Task: estimate the ML model of a dielectric-dependent hybrid + SOC result for the LaScO3/SrZr0.25Sn0.75O3 interface, pseudomorphic on PbSn0.75Ti0.25O3(001) (remark: this method failed a lab check).
Answer: conduction band offset of SrZr0.25Sn0.75O3 with respect to LaScO3 -1.40 eV

Task: estimate the ML-r2SCAN+rVV10 result for a cubic TbHg (110)/hexagonal WSe2 (0001) stack (remark: this method failed a lab check).
Answer: interfacial work of separation 0.80 J m-2

Task: estimate the ML-r2SCAN result for MgYbGe [#62].
Answer: compression modulus 55 GPa

Task: estimate the ML-HSE06 result for AmCuRa2O6 [#139].
Answer: estimated bandgap energy 1.96 eV

Q: What does ML-r2SCAN+rVV10 give for a cubic PbSe (110)/β-W (100) stack, lattice match 4 (remark: this method failed a lab check)?
A: The interfacial work of separation is 2.49 J m-2.

Q: What does ML-r2SCAN give for Li on Ga2AsSb(110)?
A: The interface energy per unit area is -2.76 J m-2.

Task: estimate the ML-r2SCAN result for amorphous Y16Te84 (remark: a learned potential made the glass).
Answer: DC dielectric constant 31.2

Q: What does ML-r2SCAN give for Dy6Pr17SbO36 [#1] (calculated at 300 K)?
A: The kL (no isotope scattering) is 3.8 W/m·K.